At the ML-DFT (r2SCAN) level, Ti<sub>2</sub>Pb<sub>2</sub>Cs<sub>2</sub>O<sub>7</sub> (P-3m1) shows a predicted bandgap energy of 3.79 eV.
At the ML-r²SCAN+rVV10 level, InSn5Te6 (C2/m) shows a predicted bandgap energy of 0.00 eV.
At the ML-r²SCAN+U level, PtMgCu<sub>2</sub>O<sub>4</sub> (Cmmm) shows a predicted bandgap energy of 1.17 eV.
According to ML-r²SCAN+rVV10, BiNi<sub>3</sub>La<sub>4</sub>Te<sub>2</sub>S<sub>7</sub> (P2/m) has a predicted bandgap energy of 0.00 eV.
According to ML-DFT (r2SCAN), Nb2MoZn6 (I4/mmm) has a predicted bandgap energy of 0.00 eV.
According to ML-DFT (r2SCAN), Ga<sub>4</sub>AuRhSc<sub>2</sub> (Amm2) has a predicted bandgap energy of 0.00 eV.
According to ML-r²SCAN+rVV10, C<sub>6</sub>H<sub>6</sub>MgClN<sub>4</sub>O<sub>4</sub> (P-1) has a predicted bandgap energy of 2.66 eV.
At the ML-r²SCAN+rVV10 level, Ag2Cr2SnS6 (P-4m2) shows a predicted bandgap energy of 1.00 eV.
According to ML-DFT (r2SCAN), SnGa<sub>2</sub>In<sub>2</sub>Zn<sub>2</sub>Sb (P3m1) has a predicted bandgap energy of 0.00 eV.
According to ML-rev-vdW-DF2, AlZnSiN<sub>3</sub> (Cc) has a predicted bandgap energy of 3.52 eV.
According to ML-DFT (r2SCAN), Al<sub>7</sub>Sr<sub>2</sub> (P-3m1) has a predicted bandgap energy of 0.00 eV.
At the ML-r²SCAN+rVV10 level, ZrZn<sub>2</sub>Te<sub>4</sub> (P3<sub>2</sub>) shows a predicted bandgap energy of 0.36 eV.
At the ML-DFT (r2SCAN) level, Ti3Te3S (P21/m) shows a predicted bandgap energy of 0.00 eV.
At the ML-DFT (r2SCAN) level, Zr<sub>2</sub>BaN<sub>3</sub> (Pnma) shows a predicted bandgap energy of 0.00 eV.
At the ML-r²SCAN+rVV10 level, Al<sub>13</sub>ScSiAs<sub>16</sub> (R3) shows a predicted bandgap energy of 0.73 eV.
According to ML-DFT (r2SCAN), BiSnLa (P4/nmm) has a predicted bandgap energy of 0.00 eV.